Predictions of a model fitted to DFT for possibly hypothetical materials (not calculations):

a film of C2/m Pt3Si(11-1) on I-42m Cu2ZnSiTe4(001) was studied in ML-r2SCAN+rVV10 with HSE06 band edges (remark: this method failed a lab check), where its electron barrier equals 0.48 eV.

Within ML-r2SCAN meta-GGA, SiGe(100) contacted by Mo5Si3 is found to have an interface energy of 1.54 J/m².

AlN/In0.0625Al0.8125Ga0.125N on GaN(0001) was studied in ML-HSE06 + spin-orbit coupling (remark: this method failed a lab check), where its electron barrier from the first layer into the second equals -0.63 eV.

Within ML-r2SCAN+D3, GaSiTeSe glass (atomic ratio Ga:Si:Te:Se = 3:15:77:5) (remark: a learned potential made the glass) is found to have a predicted gap without tail states of 1.07 eV.

CsTa3O12Se2 [No. 13] was studied in ML-r2SCAN meta-GGA, where its electronic permittivity equals 3.99.

Within ML-r2SCAN+D3, GeAsSe glass (atomic ratio Ge:As:Se = 35:18:47) (remark: a learned potential made the glass) is found to have a formation energy of -0.09 eV/atom.

Sn2Ge2Te2SeS [No. 26] was studied in ML-r2SCAN meta-GGA, where its electronic permittivity by r2SCAN equals 20.7.

the Pm-3m BaSnO3(110)/I41/amd ScPO4(100) heterojunction was studied in ML-r2SCAN+rVV10 with HSE06 band edges, where its valence offset (film less substrate) equals 0.63 eV.

The neutral Be vacancy in Be4FrAs3 [No. 123] (Be-rich limit) was studied in ML-r2SCAN meta-GGA, where its formation energy equals 0.90 eV.

Within ML-HSE06 hybrid DFT, an ordered Zr0.75Ti0.25S2(10-11) slab [No. 166] (from the bulk band edges) is found to have an ionization energy of 6.52 eV.

Within ML-r2SCAN meta-GGA, La2InTe [Fm-3m] is found to have a phonon-limited resistivity at 300 K of 53 μΩ cm.

TiP2O7 [Pa-3] was studied in ML-r2SCAN meta-GGA, where its electronic permittivity by r2SCAN equals 3.37.